Machine-learning estimates, not calculations

surrogate r2SCAN+rVV10 predicts that C15 YNi2(110)/monoclinic TaAs2(20-1) has a work of separation per unit area of 3.19 J/m2.